Estimates for ideal, clean interfaces

## CoGe(110)/Cr2AlC(0001) interface
estimated r2SCAN+rVV10 results
interfacial work of separation: 4.6 J/m^2

## Fm-3m NbC(100) on Fm-3m Mg2Sn(110)
estimated r2SCAN+rVV10 results
remark: this method failed a lab check: work of separation
interfacial work of separation: 1.1 J/m^2

## Fddd TiGe2(010) on I4/mcm Ta5Ge3(110)
estimated r2SCAN+rVV10 results
interfacial work of separation: 3.5 J/m^2

## Nb2GaC(0001)/BiInO3(010) interface
estimated r2SCAN+rVV10 results
remark: this method failed a lab check: work of separation
interfacial work of separation: 3.6 J/m^2

## Ta4AlC3(0001)/WO3(001) interface
estimated r2SCAN+rVV10 results
remark: this method failed a lab check: work of separation
interfacial work of separation: 2.3 J/m^2

## P-6m2 LiPd(0001) on Pnnm CrB4(100)
estimated r2SCAN+rVV10 results
interfacial work of separation: 3.6 J/m^2

## MoSi2(101)/YH2(111) interface
estimated r2SCAN+rVV10 results
interfacial work of separation: 2.1 J/m^2

## HfRu(100)/MnSb(10-10) interface
estimated r2SCAN+rVV10 results
interfacial work of separation: 2.9 J/m^2

## Rh(110)/Zr3Si(100) interface
estimated r2SCAN+rVV10 results
interfacial work of separation: 5.8 J/m^2

## NiGe(001)/BaMg2As2(10-11) interface
estimated r2SCAN+rVV10 results
remark: this method failed a lab check: work of separation
interfacial work of separation: 1 J/m^2

## BaSnF6(10-10)/NaF(100) interface
estimated r2SCAN+rVV10 results
interfacial work of separation: 0.3 J/m^2

## Nb4N5(001)/TiB2(10-12) interface
estimated r2SCAN+rVV10 results
interfacial work of separation: 3.7 J/m^2

## Pt(111)/Co2MnGe(111) interface
estimated r2SCAN+rVV10 results
interfacial work of separation: 4.6 J/m^2

## P4/mmm PdHg(101) on P63/mmc NiAs(10-11)
estimated r2SCAN+rVV10 results
interfacial work of separation: 2 J/m^2

## rock salt-structured VC(001) covered by Ni(111)
estimated r2SCAN+rVV10 results
remark: this method has passed no lab check, and failed one on pairs that react
interfacial work of separation: 3.4 J/m^2

## Zr5Ge3(0001)/AgScSe2(0001) interface
estimated r2SCAN+rVV10 results
remark: this method failed a lab check: work of separation
interfacial work of separation: 2.5 J/m^2